Within ML-r2SCAN+rVV10, SrNb3O6 (Immm) is found to have a mean atomic volume of 12.5 Å³/atom.

Within ML-r2SCAN+rVV10, hexagonal Ti2AlC(0001) on a monoclinic ZnSiO3(110) substrate is found to have a dipole potential step across the interface of -0.24 eV.

RaPdSi (Pnma) was studied in ML-r2SCAN meta-GGA, where its density equals 7.27 g/cm^3.

Sn on Ga's site in GaAl4Sb5 (Imm2) was studied in ML-r2SCAN+rVV10 with HSE06 band edges (remark: further charges may be stable), where its (-/0) defect level below the bottom of the conduction band equals 0.17 eV.

Within ML-r2SCAN+U, Ti6CrFeTe2O16 (P-1) is found to have an energetic preference for ferromagnetism over the lowest-lying alternative ordering of -5 meV per magnetic atom.

Nb6MoRu5 (Cmmm) was studied in ML-r2SCAN meta-GGA, where its spontaneous magnetization equals 0.080 T.

Within ML-r2SCAN meta-GGA, Y4Al6O15 (C2/c) is found to have an IR intensity summed over all modes of 19275 km/mol.

Within ML-r2SCAN meta-GGA, InCr3 (Fm-3m) is found to have an imaginary dielectric function ε_2 (interband only) at 2 eV of 13.2.

Within ML-r2SCAN meta-GGA, CaCu2Ga4 (P1) is found to have an imaginary dielectric function ε_2 (interband only) at 2 eV of 27.8.

Within ML-r2SCAN meta-GGA, KNaThF6 (P-3) is found to have a band-gap shift per unit pressure of 30 meV/GPa.

A K antisite on the Hf site in KNaYHf2CrS8 (P2/m) (in the growth regime where the defect forms most readily) was studied in ML-r2SCAN with HSE06 band edges (remark: further charges may be stable), where its energy of formation for net charge +1 with the electron chemical potential at the VBM equals 2.63 eV.

Within ML-r2SCAN+U+rVV10, Na3PuI6 (C2) is found to have a largest sphere-integrated spin magnetic moment of 4.81 μ_B.

Within ML-r2SCAN+rVV10, rhombohedral RbTmS2(10-14) on a face-centered cubic Pt(111) substrate is found to have a shortest nearest-neighbour distance across the interface of 2.35 Å.

Within ML-r2SCAN+rVV10, orthorhombic TiGe2(111) on a hexagonal Ru(0001) substrate is found to have a contact potential difference Φ(TiGe2) − Φ(Ru) of -0.64 eV.

C20H12F4Br2 (P21/c) was studied in ML-r2SCAN+rVV10 shifted to the HSE06 gap, where its refractive-index anisotropy at 589 nm equals 0.56.

I222 Ag2BaSnSe4(010) on P-3m1 ThCu2P2(0001) was studied in ML-r2SCAN+rVV10 with HSE06 band edges, where its conduction band offset E_c(Ag2BaSnSe4) − E_c(ThCu2P2) equals 0.34 eV.